Approximate values from a learned model for real and hypothetical materials (not first-principles results)

Task: estimate the ML-r2SCAN result for the nickel niobium germanide NiNb₂Ge (space group Cmcm, no. 63).
Answer: universal anisotropy index 1.47

Task: estimate the ML-r2SCAN result for Zr3Ta2Ni20B5 (space group P4/mmm).
Answer: universal anisotropy index 0.220

Task: estimate the ML-r2SCAN+rVV10 result for P₂Ra₂S₆ (space group P2₁/c, no. 14).
Answer: universal anisotropy index 0.90

Task: estimate the ML-r2SCAN result for Ba4Zn3Pd (space group P4/mmm).
Answer: universal anisotropy index 0.097

Task: estimate the ML-r2SCAN result for the nickel silicide Ni₃Si₄ (space group C2/m, no. 12).
Answer: universal anisotropy index 1.31

Task: estimate the ML-r2SCAN+U result for Ba₄Cu₄O₅Ru₁₀S₄ (space group P4/n, no. 85).
Answer: universal anisotropy index 0.39

Q: What does ML-r2SCAN give for the yttrium niobium carbide YNb₃C₃ (space group P3̄1m, no. 162)?
A: The universal anisotropy index is 0.238.

Q: What does ML-r2SCAN give for the molybdenum ruthenium aluminum carbide Mo₃RuAl₂C₂ (space group P3m1, no. 156)?
A: The universal anisotropy index is 0.250.

Q: What does ML-r2SCAN give for Mn2RuGa (space group I-4m2)?
A: The universal anisotropy index is 1.79.

Task: estimate the ML-r2SCAN result for intermetallic BaPtPb (space group P6₃mc, no. 186).
Answer: universal anisotropy index 0.61

Q: What does ML-r2SCAN give for intermetallic Ca₄Zn₁₈Cu₃Ni₄ (space group P6₃/mmc, no. 194)?
A: The universal anisotropy index is 0.131.

Q: What does ML-r2SCAN give for Al₅Co₂LaOs₂Si (space group Cmcm, no. 63)?
A: The universal anisotropy index is 0.182.